Estimates, from a fitted model

For each compound: ML-estimated modulus of compression [GPa]; ML-estimated formation enthalpy [eV/atom]; ML-estimated coefficient of linear thermal expansion [10⁻⁶/K]; ML-estimated highest optical mode frequency [cm⁻¹]
NaSiSN = 61 -1.16 12 970
NbAl2SbO8 = 197 -2.76 4.5 900
LaH3Te2O5 = 40.6 -1.56 17 2000
AsFeTa = 191 -0.44 8 300
EuBe₂As₂ = 65 -0.79 11 490
Yb2Si1.7Ge0.3O7 = 160 -3.40 5.3 1000
SbB₂ = 95 0.12 9 1000
Ca3Ge1.96Ba0.04H6O10 = 68 -2.08 12 2500